Surrogate-model predictions

Calculations on Dy2Ga17V (I4mm) with ML-r2SCAN yield a shear modulus of 31.9 GPa.

Calculations on AgBr3KNa (P21/m) with ML-r2SCAN+rVV10 yield a shear modulus of 7.3 GPa.

Calculations on Ba3PtSe2 (Immm) with ML-r2SCAN+rVV10 yield a shear modulus of 21.6 GPa.

With ML-r2SCAN, we obtain for C4CaCr4 (I4/m) a shear modulus of 97 GPa.